# Approximate values from a learned model for possibly hypothetical materials (not simulated directly)

When Fe2MoO in I4_1/amd is calculated with ML-HSE, the estimated VBM–CBM gap is 0.00 eV.
We ran ML-r²SCAN on a-SiO2 covered by PtSn (remark: a learned potential made the glass; this method failed a lab check) and found that its effective work function of the metal on the dielectric is 4.28 eV.
We ran ML-r2SCAN+rVV10 with HSE06 band edges on the hexagonal strontium(0001)/monoclinic hafnium trisulfide (001) contact (remark: this method failed a lab check) and found that its barrier height ΦBn is 0.09 eV.
When a gold(110) contact to single-layer bismuth oxychloride is calculated with ML-r2SCAN+rVV10, the energy per unit area to separate the interface into unrelaxed slabs is 0.44 J m-2.
We ran ML-HSE06+SOC on Si0.125Ge0.875/Cd0.3125Mg0.6875S on GaAs(001) (remark: this method failed a lab check) and found that its Ec(Cd0.3125Mg0.6875S) - Ec(Si0.125Ge0.875) is 0.03 eV.
We ran ML-r2SCAN+U on SiNbO4 in C2/m and found that its E_form is -2.88 eV/atom.
When the platinum(001)–scandium nitride (001) (rock salt type) interface is calculated with ML-r2SCAN+rVV10 with HSE06 band edges, the barrier height ΦBn is 0.14 eV.
We ran ML-HSE on KHgCrCl6 in P-31c and found that its estimated VBM–CBM gap is 3.82 eV.